Estimates only: a machine-learned model predicted what each named method would give, and no value below is a calculation or measurement. Some random noise has been added.

For diamond-cubic Ge containing the Mo interstitial attached to a dopant-vacancy complex of composition SnV, the ML-estimated HSE interstitial binding energy (relative to the existing neutral cluster and a distant neutral interstitial, positive if bound) is about 2.29 eV.
Next is the In(101)/HfC(001) boundary decorated with O at 10.2 atoms per nm² (remark: not checked against measurements), where ML-estimated r²SCAN puts the relaxed work of separation (impurity left on the energetically preferred surface) at 2.0 J m⁻².
When the NiAl(110)/Li2O(110) stack with F impurities at 6.8e14 cm⁻² between the layers (remark: this method failed a lab check: a work of adhesion's change between two substrates) is treated with ML-estimated r²SCAN+rVV10, the work of separation (relaxed separated slabs minus the joined interface, per unit area, with the impurity on its preferred side) is about 1.6 J m⁻².
Based on ML-estimated r²SCAN+rVV10, the relaxed separation work for Sn(100) bonded to YB6(111) with 4.3 Cl atoms per square nanometre in between (remark: this method has passed no lab check, and failed one on pairs that react) is estimated at 0.43 J m⁻².
The ML-estimated r²SCAN+rVV10 number for the relaxed adhesion energy (work per area to split the interface, minimized over which surface keeps the impurity) of the Nb(110)/YB-terminated YB2(11-21) interface after the addition of Cl impurities at 4.2e14 cm⁻² (remark: this method has passed no lab check, and failed one on pairs that react) is 1.9 J m⁻².
Applied to a layer of La(001) on a substrate of La2O3(0001) with 3.7 atoms of N per square nanometre sandwiched between them (remark: not checked against measurements), ML-estimated r²SCAN gives the work of separation (relaxed separated slabs minus the joined interface, per unit area, with the impurity on its preferred side) as 1.4 J m⁻².
Within ML-estimated r²SCAN, the energy of segregation (dopant at the optimal interface site minus dopant in the semiconductor) for the Mo interstitial at the Ge(111) face beneath a layer of TaSi2 (CrSi2 type) (remark: an idealized interface) comes to -3.45 eV.
